Calculated results with some random noise added

| Formula | Symmetry | System | Theory | Remark | Result |
|---|---|---|---|---|---|
| zinc blende gallium monoarsenide | F4̄3m | (S(As) + Zn(Ga)) complex | approximate HSE06 | - | binding energy (positive if they attract) (between neutral defects) 2.25 eV |
| monoclinic HfO2 | P21/c | Lu on Hf's site next to Lu on Hf's site | approximate HSE06 | the host may rearrange around Lu_Hf–Lu_Hf(0) | binding energy (positive if they attract) (Lu_Hf(0) + Lu_Hf(0) → Lu_Hf–Lu_Hf(0)) 0.94 eV |
| bixbyite diindium trioxide | - | (Mg(In) + Zr(In)) complex | approximate HSE06 | - | binding energy (positive if they attract) (Mg_In(-1) + Zr_In(+1) → Mg_In–Zr_In(0)) 0.66 eV |
| rutile SnO2 | P42/mnm | In on Sn's site next to In on Sn's site | approximate HSE06 | - | binding energy (positive if they attract) (In_Sn(0) + In_Sn(+1) → In_Sn–In_Sn(+1)) 0.14 eV |